Within ML-r2SCAN, Eu2Ge2O7 [Pm] (remark: without LO-TO splitting) is found to have a maximum zone-center phonon frequency (no LO-TO splitting) of 843 cm⁻¹.
MgZnHf2P4 [I-4] was studied in ML-r2SCAN (remark: without LO-TO splitting), where its maximum zone-center phonon frequency (no LO-TO splitting) equals 391 cm⁻¹.
Within ML-r²SCANh, orthorhombic HfTaO3N [Amm2, no. 38] (remark: without LO-TO splitting) is found to have a maximum zone-center phonon frequency (no LO-TO splitting) of 867 cm⁻¹.
Within ML-r2SCAN, orthorhombic Er2Sc5Pd2Te2 [Imm2, no. 44] (remark: without LO-TO splitting) is found to have a maximum zone-center phonon frequency (no LO-TO splitting) of 241 cm⁻¹.
Within ML-r2SCAN, triclinic Nd4DyErS9 [P-1, no. 2] (remark: without LO-TO splitting) is found to have a maximum zone-center phonon frequency (no LO-TO splitting) of 330 cm⁻¹.
tetragonal MgZnHfS4 [P4122, no. 91] was studied in ML-r²SCAN+rVV10 (remark: without LO-TO splitting), where its maximum zone-center phonon frequency (no LO-TO splitting) equals 396 cm⁻¹.
Ba2HgTe3 [Pnma] was studied in ML-r²SCAN+rVV10 (remark: without LO-TO splitting), where its maximum zone-center phonon frequency (no LO-TO splitting) equals 145 cm⁻¹.
Within ML-r²SCAN+rVV10, monoclinic CsRb(SeH)2 [Pm, no. 6] (remark: without LO-TO splitting) is found to have a maximum zone-center phonon frequency (no LO-TO splitting) of 2255 cm⁻¹.
monoclinic SrPt(PO4)2 [C2/m, no. 12] was studied in ML-r2SCAN (remark: without LO-TO splitting), where its maximum zone-center phonon frequency (no LO-TO splitting) equals 1198 cm⁻¹.
Within ML-r²SCAN+rVV10, monoclinic KLiSnSe2 [C2/m, no. 12] (remark: without LO-TO splitting) is found to have a maximum zone-center phonon frequency (no LO-TO splitting) of 353 cm⁻¹.
monoclinic CuY2S4O16 [P21, no. 4] was studied in ML-r2SCAN (remark: without LO-TO splitting), where its maximum zone-center phonon frequency (no LO-TO splitting) equals 1294 cm⁻¹.
Within ML-r2SCAN, tetragonal Pd2TiIn [P4/mmm, no. 123] (remark: without LO-TO splitting) is found to have a maximum zone-center phonon frequency (no LO-TO splitting) of 216 cm⁻¹.
Bi2Cr2Te5 [P-3m1] was studied in ML-r²SCAN+rVV10 (remark: without LO-TO splitting), where its maximum zone-center phonon frequency (no LO-TO splitting) equals 194 cm⁻¹.
Within ML-r²SCAN+U, brownmillerite-type Ca2GaFeO5 (remark: without LO-TO splitting) is found to have a maximum zone-center phonon frequency (no LO-TO splitting) of 752 cm⁻¹.
BeS [R-3m] was studied in ML-r²SCAN+rVV10 (remark: without LO-TO splitting), where its maximum zone-center phonon frequency (no LO-TO splitting) equals 683 cm⁻¹.
orthorhombic LiSr2PH2 [Pnma, no. 62] was studied in ML-r2SCAN (remark: without LO-TO splitting), where its maximum zone-center phonon frequency (no LO-TO splitting) equals 883 cm⁻¹.
Within ML-r2SCAN, hexagonal In6Fe3Sn7Au3 [P63mc, no. 186] (remark: without LO-TO splitting) is found to have a maximum zone-center phonon frequency (no LO-TO splitting) of 215 cm⁻¹.
YFeInO4 [Cm] was studied in ML-r²SCAN+U (remark: without LO-TO splitting), where its maximum zone-center phonon frequency (no LO-TO splitting) equals 598 cm⁻¹.
Within ML-r²SCAN+rVV10, Ag2SnSiSe4 [Fmm2] (remark: without LO-TO splitting) is found to have a maximum zone-center phonon frequency (no LO-TO splitting) of 415 cm⁻¹.
Within ML-r2SCAN, triclinic KYZrSb2H4O11 [P-1, no. 2] (remark: without LO-TO splitting) is found to have a maximum zone-center phonon frequency (no LO-TO splitting) of 3582 cm⁻¹.
Ag2AlBS4 [I-4] was studied in ML-r2SCAN (remark: without LO-TO splitting), where its maximum zone-center phonon frequency (no LO-TO splitting) equals 588 cm⁻¹.
monoclinic C10H24BrN2NaO5 [C2, no. 5] was studied in ML-r²SCAN+rVV10 (remark: without LO-TO splitting), where its maximum zone-center phonon frequency (no LO-TO splitting) equals 3465 cm⁻¹.
Mg3Be12Al2SiTe16 [P-4m2] was studied in ML-r²SCAN+rVV10 (remark: without LO-TO splitting), where its maximum zone-center phonon frequency (no LO-TO splitting) equals 548 cm⁻¹.
Within ML-r2SCAN, orthorhombic SrEuCoPdF12 [Cmmm, no. 65] (remark: without LO-TO splitting) is found to have a maximum zone-center phonon frequency (no LO-TO splitting) of 643 cm⁻¹.
Within ML-r²SCAN+U, orthorhombic In2W2O5 [Immm, no. 71] (remark: without LO-TO splitting) is found to have a maximum zone-center phonon frequency (no LO-TO splitting) of 746 cm⁻¹.
Within ML-r²SCAN+rVV10, CaH4P2O6 [P-1] (remark: without LO-TO splitting) is found to have a maximum zone-center phonon frequency (no LO-TO splitting) of 3213 cm⁻¹.
cubic SnTe3O8 [Ia-3, no. 206] was studied in ML-r2SCAN (remark: without LO-TO splitting), where its maximum zone-center phonon frequency (no LO-TO splitting) equals 822 cm⁻¹.
orthorhombic RhOF [Pmn21, no. 31] was studied in ML-r2SCAN (remark: without LO-TO splitting), where its maximum zone-center phonon frequency (no LO-TO splitting) equals 675 cm⁻¹.
Within ML-r2SCAN, trigonal KScSiO4 [P31c, no. 159] (remark: without LO-TO splitting) is found to have a maximum zone-center phonon frequency (no LO-TO splitting) of 1048 cm⁻¹.
Ge4SeS5 [Immm] was studied in ML-r²SCAN+rVV10 (remark: without LO-TO splitting), where its maximum zone-center phonon frequency (no LO-TO splitting) equals 310 cm⁻¹.
Within ML-r2SCAN, monoclinic RaBe(PO4)F [Cc, no. 9] (remark: without LO-TO splitting) is found to have a maximum zone-center phonon frequency (no LO-TO splitting) of 1140 cm⁻¹.
Within ML-r2SCAN, orthorhombic CaGaF5 [C2221, no. 20] (remark: without LO-TO splitting) is found to have a maximum zone-center phonon frequency (no LO-TO splitting) of 609 cm⁻¹.